Q: What does ML-HSE06+SOC give for Zn0.3125Cd0.5Mg0.1875Se/In0.8125Al0.1875As on InP(001) (remark: this method failed a lab check)?
A: The hole barrier from the first layer into the second is -1.0 eV.